Neural-network predictions for known or invented materials

Compound; Functional; Segregation free energy at grain boundaries (ΔF_seg) [eV]
In impurity in Cu at T = 850 K; ML-r²SCAN; -0.54